Values estimated by a neural network for known or invented materials (not first-principles results):

ML-r²SCAN predicts that LaNi₂SbAs [P4/nmm] has a G-modulus of 51 GPa.
ML-r²SCAN gives Y₁₂ZnSn₃ [P4/mmm] a G-modulus of 32.8 GPa.
ML-r²SCAN predicts that Fe₂Al₃Ti₅N₁₀ [P3m1] has a G-modulus of 145 GPa.
ML-GGA-PBEsol gives Li₆Zr₁₅TcN₂₂ [Pmma] a G-modulus of 141 GPa.